Neural-network predictions for materials that may not exist (not calculations).

With ML-r2SCAN, we obtain for Co82Hf9B9 metallic glass (at.%) (remark: a learned potential made the glass; the modulus is about 15% above a fully relaxed glass's) an elastic modulus (E) of 156 GPa.

Calculations on a-W35Si65 (at.%, mass density 2.644 g cm⁻³) with ML-r2SCAN+rVV10 (remark: a learned potential made the glass) yield an elastic modulus (E) of 202 GPa.

With ML-r2SCAN+rVV10, we obtain for a-(La2O3)0.565(Nb2O5)0.174(SiO2)0.261 (remark: a learned potential made the glass) an elastic modulus (E) of 79 GPa.

With ML-r2SCAN+rVV10, we obtain for amorphous Sc64Al36 oxynitride with 12% N (remark: a learned potential made the glass) an elastic modulus (E) of 144 GPa.

With ML-r2SCAN, we obtain for amorphous Mo66B25Zr9 (remark: a learned potential made the glass; the modulus is about 15% above a fully relaxed glass's) an elastic modulus (E) of 201 GPa.

Calculations on amorphous Zr59Ba41 oxide with ML-r2SCAN+rVV10 (remark: a learned potential made the glass) yield an elastic modulus (E) of 74 GPa.

With ML-r2SCAN+rVV10, we obtain for a-Cu34Mg26Te40 (at.%) (remark: a learned potential made the glass) an elastic modulus (E) of 43.2 GPa.

With ML-r2SCAN+rVV10, we obtain for a-(In2O3)0.619(Al2O3)0.15(SnO2)0.23 (remark: a learned potential made the glass) an elastic modulus (E) of 115 GPa.

Calculations on a-Al0.65Zr0.22Y0.1La0.03O0.71N0.6 with ML-r2SCAN+rVV10 (remark: a learned potential made the glass) yield an elastic modulus (E) of 156 GPa.

Calculations on a-Zr0.73Hf0.27ON0.67 with ML-r2SCAN+rVV10 (remark: a learned potential made the glass) yield an elastic modulus (E) of 153 GPa.

With ML-r2SCAN+rVV10, we obtain for a-(La2O3)0.449(SrO)0.551 (remark: a learned potential made the glass) an elastic modulus (E) of 62 GPa.

Calculations on a-Sb7Se77S16 (at.%) with ML-r2SCAN+rVV10 (remark: a learned potential made the glass) yield an elastic modulus (E) of 12.1 GPa.

Calculations on Fe78Mo11Ta6Si5 metallic glass (at.%) with ML-r2SCAN (remark: a learned potential made the glass; the modulus is about 15% above a fully relaxed glass's) yield an elastic modulus (E) of 151 GPa.

With ML-r2SCAN, we obtain for a-Ca75Zr16N9 (at.%) (remark: a learned potential made the glass; the modulus is about 15% above a fully relaxed glass's) an elastic modulus (E) of 21.6 GPa.

Calculations on Cu53Zr47 metallic glass (at.%) with ML-r2SCAN (remark: a learned potential made the glass; the modulus is about 15% above a fully relaxed glass's) yield an elastic modulus (E) of 78 GPa.

With ML-r2SCAN+rVV10, we obtain for amorphous Hf96Ta4 oxide (remark: a learned potential made the glass) an elastic modulus (E) of 150 GPa.

Calculations on amorphous Sn67Si33 oxide with ML-r2SCAN+rVV10 (remark: a learned potential made the glass) yield an elastic modulus (E) of 93 GPa.

With ML-r2SCAN+rVV10, we obtain for a-Al2O3–SrO (81.8 mol% Al2O3, 18.2 mol% SrO) (remark: a learned potential made the glass) an elastic modulus (E) of 135 GPa.

With ML-r2SCAN+rVV10, we obtain for a-Ta2O5–Nb2O5 (98 mol% Ta2O5, 2 mol% Nb2O5) (remark: a learned potential made the glass) an elastic modulus (E) of 92 GPa.

With ML-r2SCAN+rVV10, we obtain for Mo55Nb45 metallic glass (at.%, mass density 2.102 g cm⁻³) (remark: a learned potential made the glass) an elastic modulus (E) of 139 GPa.

With ML-r2SCAN+rVV10, we obtain for a-In40Ti17Te36S7 (at.%) (remark: a learned potential made the glass) an elastic modulus (E) of 35.4 GPa.

Calculations on a-Ge45As8Sb19Se28 (at.%) with ML-r2SCAN+rVV10 (remark: a learned potential made the glass) yield an elastic modulus (E) of 39.1 GPa.

With ML-r2SCAN, we obtain for a-Hf48W23N29 (at.%) (remark: a learned potential made the glass; the modulus is about 15% above a fully relaxed glass's) an elastic modulus (E) of 190 GPa.

With ML-r2SCAN+rVV10, we obtain for a-In2O3–La2O3–P2O5 (77 mol% In2O3, 14 mol% La2O3, 9 mol% P2O5) (remark: a learned potential made the glass) an elastic modulus (E) of 93 GPa.